Values estimated by a neural network for possibly hypothetical materials (not calculations)

When LaAsOSe2 (C2/m) is calculated with ML-HSE06+D3 (remark: without LO-TO splitting), the highest zone-center phonon frequency is 571 cm⁻¹. When LaGaO3 (Pnma, No. 62) is calculated with ML-r2SCANh (remark: without LO-TO splitting), the highest zone-center phonon frequency is 710 cm⁻¹. When Sr3NiPuO6 (P1, No. 1) is calculated with ML-PBEsol+U (remark: without LO-TO splitting), the highest zone-center phonon frequency is 572 cm⁻¹. We ran ML-r2SCAN+U on NbCu3Pd2O12 (P21/c) (remark: without LO-TO splitting) and found that its highest zone-center phonon frequency is 784 cm⁻¹.